Throughout this document, values are a machine-learned model's estimates of what the named functional would produce, not calculations or measurements. Some random noise has been added.

For the work of separation for the Pt3Sn(111)/TiC(001) (rock salt structure) stack with 2.9e14 B atoms per square centimetre between the layers (remark: not checked against measurements), the ML-predicted r2SCAN value is 2.14 J/m2.
If ML-predicted r2SCAN is used for a film of Co(0001) on Al-ended 211 MAX-type Ti2AlC(0001) with 6.9e14 H atoms per square centimetre at the interface (remark: not checked against measurements), the resulting work of separation (relaxed, with the impurity staying on whichever surface gives the lower energy) is 3.59 J/m2.
In the ML-predicted r2SCAN description of an overlayer of Y(0001) on β-YF3-type YF3(010) with 1.20 ML of Cr at the buried interface (remark: not checked against measurements), the relaxed separation energy per unit area is 0.7 J/m².
Turning to the CoAl(110)/rutile-type TiO2(101) stack with Mg at an areal density of 6.0 nm^-2 between the layers (remark: not checked against measurements), the ML-predicted r2SCAN relaxed film-substrate work of separation amounts to about 1.6 J/m2.
The ML-predicted r2SCAN+rVV10 value of the work of separation after relaxation for N-ended ε-Fe2N-type Ta2N(-12-11) covered first with 0.11 ML of Cr and then with Ni(111) (remark: this method has passed no lab check, and failed one on pairs that react) is about 3.7 J/m2.
System: the Al(111)-on-Ti-ended Mn5Si3-type Ti5Si3(0001) interface carrying F at a coverage of 0.57 ML (remark: not checked against measurements); functional: ML-predicted r2SCAN; work of separation (relaxed separated slabs minus the joined interface, per unit area, with the impurity on its preferred side): 0.5 J/m².
